Estimated by a model fitted to DFT

ML-r2SCAN run on Al2O3, Si_int [+2], corundum finished: kinetic barrier to long-range diffusion = 2.45 eV
surrogate r2SCAN run on crystalline InGaZnO4, with Ga and Zn ordered in rows, W interstitial, q = +2 finished: energy barrier for diffusion (excluding formation) = 1.22 eV